# Values estimated by a neural network (not first-principles results)

Al₃CuGaN₇O₂ (space group P1̄), Cu vacancy (V_Cu) by ML-HSE06 hybrid DFT (remark: further charges may be stable) => (-/0) CTL above the VBM 0.79 eV
K₂LuMo₂Nb₃O₁₆ (241̄) surface (space group C2/c), from the bulk band edges by ML-HSE06 hybrid DFT => valence band maximum below the vacuum level 8.37 eV
Sb(0001) on a β-YF3-type YF₃(010) substrate by ML-r2SCAN+rVV10 with HSE06 band edges => n-type Schottky barrier height 3.97 eV
Na₄O₈Rh₃Sc (space group R3̄m) by ML-r2SCAN and HSE06 => εs 9.9
B₆Ba₃MoRh₁₁Ti₂ (space group P31m) by ML-r2SCAN meta-GGA => formation energy -0.55 eV per atom
ML SnSe₂ contacted by TiN(100) by ML-r2SCAN+rVV10 => work of separation without relaxation 1.16 J m⁻²
tetragonal NbP(001)/monoclinic Ni₃Sn₄(001) interface by ML-r2SCAN+rVV10 (remark: this method failed a lab check) => W_sep 3.36 J m⁻²
AsO₄Sb (space group P1̄) by ML-r2SCAN meta-GGA => εs 18.1
Bi₈Cu₃LiTe₂ (space group R3m) by ML-r2SCAN+rVV10 => compression modulus 40.0 GPa
a-Ge₈Se₅Te₈₇ by ML-r2SCAN+rVV10 (remark: a learned potential made the glass) => E 18.8 GPa
NbO₆SnY (space group P4₂nm), at 300 K by ML-r2SCAN meta-GGA => isotope-pure lattice thermal conductivity (LTC) 8.8 W m-1 K-1
Fm-3m Fe3Al(100) on I4/mmm Ba2ZnN2(110) by ML-r2SCAN+rVV10 (remark: this method failed a lab check) => W_sep 1.85 J m⁻²